Estimated by a model fitted to DFT

According to ML-r2SCAN+rVV10, ZrB2(11-20) on an Y2C(10-14) substrate has a work of separation of 2.9 J/m².
At the ML-r2SCAN+rVV10 level, CoSn(20-21) on a Na2PtO2(001) substrate (remark: this method failed a lab check: work of separation) shows a work of separation of 0.6 J/m².
According to ML-r2SCAN+rVV10, Pd7Se2(001) on a Pd2B(101) substrate has a work of separation of 3 J/m².
According to ML-r2SCAN+rVV10, MnF2(110) on a CaF2(110) substrate has a work of separation of 0.7 J/m².
According to ML-r2SCAN+rVV10, Ba3MgNb2O9(01-11) on a Mg3NF3(100) substrate has a work of separation of 2.9 J/m².
At the ML-r2SCAN+rVV10 level, Nb2B3(010) on an AlGaN2(010) [wurtzite (10-10)] substrate (remark: this method failed a lab check: work of separation) shows a work of separation of 2.9 J/m².
At the ML-r2SCAN+rVV10 level, Fm-3m Pd(110) on P-1 In4Sn3O12(001) (remark: this method failed a lab check: work of separation) shows a work of separation of 1.9 J/m².
According to ML-r2SCAN+rVV10, CuZn(110) in contact with S-terminated Ti2SC(0001) (remark: this method has passed no lab check, and failed one on pairs that react) has a work of separation of 1.4 J/m².